Properties predicted by machine learning for materials that may not exist:

With ML-HSE06 on a learned potential's paths, we obtain for Mg interstitial migration in cubic Mg8Te7Se (F-43m, cubic) (ion charge: 2, path: the easiest) a barrier height for migration of 0.84 eV.

Calculations on Pt3Zr/a-ZrO2, interfacial oxygen 7 nm⁻² with ML-r2SCAN (remark: a learned potential made the glass) yield an unrelaxed work of separation of 3.81 J/m^2.

With ML-r2SCAN, we obtain for a-SiO2/GeO_x/a-HfO2 (remark: a learned potential made the glass; this method failed a lab check; the HfO2 is largely crystalline) a threshold voltage shift ΔVth of -0.060 V.

Calculations on the (100) surface plane of tetragonal intermetallic TaOs2 (I4/mmm, tetragonal) with ML-r2SCAN yield an electron work function of 4.23 eV.

Calculations on a C dopant on a P site in rhombohedral HgIn4P4S (R3m, rhombohedral) with ML-HSE06 (remark: further charges may be stable) yield a (-1/0) level relative to the valence band maximum of 0.03 eV.

With an ML model of an optimally tuned hybrid with spin-orbit coupling, we obtain for monoclinic Cu2MgSiS4 (Pc, monoclinic) an estimated band-gap energy of 3.71 eV.

With ML-r²SCAN+rVV10, we obtain for LaY4LuMg2Se11 (P21) a mh* of 0.76 m_e.

With ML-r²SCAN+rVV10 with HSE06 band edges, we obtain for a Bi(01-12) contact to Te(10-10) (remark: this method failed a lab check) an electron Schottky barrier of 0.21 eV.

Calculations on orthorhombic intermetallic TiMo2Cu (Pmmn, orthorhombic) with ML-r2SCAN yield a plasma energy ħω_p of 4.26 eV.

Calculations on the amorphous SiO2/HfO2 interface modified by an oxide layer of 75 at.% In and 25 at.% Ta on a cation basis with ML-r2SCAN (remark: a learned potential made the glass; this method failed a lab check; the HfO2 is largely crystalline) yield a threshold voltage shift ΔVth of -0.116 V.

With ML-r2SCAN, we obtain for monoclinic Al2BiPO7 (Pm, monoclinic) a shear modulus of elasticity of 76 GPa.

With ML-HSE06, we obtain for the (010) surface of BaBiO2Cl (Cmcm) (from the bulk band edges) an ionization energy of 6.52 eV.

With ML-r²SCAN+D3, we obtain for a-Sb0.61S0.39 (remark: a learned potential made the glass) a form. energy of -0.08 eV per atom.

With ML-r²SCAN+rVV10 with HSE06 band edges, we obtain for Ama2 Sr2SnS4(010) on P4mm SrTiO3(100) a valence band step from SrTiO3 to Sr2SnS4 of 1.43 eV.

Calculations on hexagonal Ni3SbAs (P-6m2, hexagonal) with ML-r2SCAN yield an estimated band-gap energy of 0.00 eV.

With ML-r²SCAN+rVV10, we obtain for orthorhombic GeSbF7 (Pmmm, orthorhombic) (remark: without LO-TO splitting) a highest-frequency Γ mode without LO–TO splitting of 665 1/cm.

Calculations on RhRu3Sb12 (R-3) with ML-r²SCAN+rVV10 yield a formation energy per atom of -0.26 eV per atom.

Calculations on Sb3Be/a-SiO2 with ML-r2SCAN (remark: a learned potential made the glass) yield an unrelaxed work of separation of 0.31 J/m^2.

With ML-r2SCAN, we obtain for BaAuSi (Immm) a formation energy per atom of -0.67 eV per atom.

With ML-r2SCAN, we obtain for sodium in tantalum at 800 K a GB segregation free energy of -1.00 eV.

Calculations on a Mo3S4/6H-SiC(0001) Schottky junction with ML-r²SCAN with HSE06 band edges (remark: this method failed a lab check) yield an electron Schottky barrier of 0.45 eV.

With ML-r²SCAN+D3, we obtain for a-As0.45Te0.45Sb0.1 (remark: a learned potential made the glass) a form. energy of 0.10 eV per atom.

With ML-r²SCAN+rVV10, we obtain for amorphous B83Fe17 oxynitride with 15% N (remark: a learned potential made the glass) a mass density ρm of 2.44 g/cm³.

Calculations on ML MoSSe (Se side down) in contact with CoSi2(110) with ML-r²SCAN+rVV10 yield an unrelaxed work of separation W_sep of 0.59 J/m^2.

Calculations on the (110) surface plane of orthorhombic Ti3Co5Ge3 (titanium cobalt germanide) (Imm2, orthorhombic) with ML-r2SCAN yield an electron work function of 4.13 eV.

Calculations on the (11-20) surface plane of hexagonal intermetallic NbOs2 (P63/mmc, hexagonal) with ML-r2SCAN yield an electron work function of 4.55 eV.

With ML-r2SCAN, we obtain for Ge at infinite dilution in face-centered cubic platinum a ΔH_sol (elemental solute reference) of -0.72 eV.

Calculations on a-Si0.4K0.37Na0.16Li0.07O1.1 with ML-r²SCAN+rVV10 (remark: a learned potential made the glass) yield an energy of formation from the elements of -2.63 eV per atom.

With ML-r2SCAN, we obtain for the (20-21) surface plane of hexagonal CaMo3N6 (calcium molybdenum nitride) (P6322, hexagonal) an electron work function of 5.03 eV.

With ML-r²SCAN+U, with HSE06's ε∞, we obtain for tetragonal CaVSi4O10 (P4/ncc, tetragonal) a total (electronic + ionic) dielectric constant of 5.89.

Calculations on tetragonal Rb2V3O8 (rubidium vanadium oxide) (I4/mmm, tetragonal) with ML-HSE06 yield a high-frequency dielectric constant ε∞ of 3.11.

Calculations on bilayer OGa2N2H10 with ML-r²SCAN+rVV10 (remark: this method failed a lab check) yield a reversible work of separation per unit interface area of 0.333 J/m^2.